These calculated values have been blurred a little, so none is exact

Task: estimate the approximate HSE06 hybrid DFT result for the Ti–Si complex (Ti_Hf–Si_Hf) in monoclinic HfO2 (space group P2_1/c, #14) (remark: the host may rearrange around Si_Hf–Ti_Hf(+2)).
Answer: binding energy for Si_Hf^+1 + Ti_Hf^+1 → (Si_Hf-Ti_Hf)^+2 (positive means attraction) 0.72 eV

Q: What does approximate HSE06 hybrid DFT give for a Se-vacancy complex (Va_Si–Se_Si) in diamond cubic Si?
A: The binding energy for neutral defects (positive means attraction) is 2.04 eV.

Q: What does approximate HSE06 hybrid DFT give for S on O's site next to a vacancy of Si in alpha-quartz SiO2 (space group P3221)?
A: The binding energy for neutral defects (positive means attraction) is 6.77 eV.

Task: estimate the approximate HSE06 hybrid DFT result for the H–Y complex (H_i–Y_Hf) in HfZrO4 (space group Pc, #7) (an ordered alloy).
Answer: binding energy for neutral defects (positive means attraction) 5.46 eV

Q: What does approximate HSE06 hybrid DFT give for La on Zr's site next to Si on Zr's site in monoclinic ZrO2 (space group P21/c)?
A: The binding energy for La_Zr^-1 + Si_Zr^+1 → (La_Zr-Si_Zr)^0 (positive means attraction) is 1.36 eV.

Task: estimate the approximate HSE06 hybrid DFT result for the Zn–Si complex (Zn_Ga–Si_Ga) in wurtzite GaN.
Answer: binding energy for Si_Ga^+1 + Zn_Ga^-1 → (Si_Ga-Zn_Ga)^0 (positive means attraction) 0.75 eV

Q: What does approximate HSE06 hybrid DFT give for the vacancy–N complex (Va_Al–N_O) in alpha-Al2O3 (remark: N_O–v_Al can rearrange into a lower defect; v_Al can rearrange into a lower defect)?
A: The binding energy for neutral defects (positive means attraction) is 3.71 eV.

Q: What does approximate HSE06 hybrid DFT give for Ge on Si's site next to interstitial C in 4H-SiC (space group P63mc)?
A: The binding energy for Ge_Si^0 + C_i^+2 → (Ge_Si-C_i)^+2 (positive means attraction) is 0.1 eV.

Q: What does approximate HSE06 hybrid DFT give for F on O's site next to Na on Mg's site in MgO (space group Fm-3m)?
A: The binding energy for EF at midgap (positive means attraction) is 0.8 eV.

Task: estimate the approximate HSE06 hybrid DFT result for the vacancy–Ca complex (Va_Ga–Ca_Ga) in monoclinic Ga2O3 (remark: Ca_Ga–v_Ga(-4) may not be converged; Ca_Ga–v_Ga can rearrange into a lower defect; v_Ga can rearrange into a lower defect).
Answer: binding energy for Ca_Ga^-1 + Va_Ga^-3 → (Ca_Ga-Va_Ga)^-4 (positive means attraction) -0.46 eV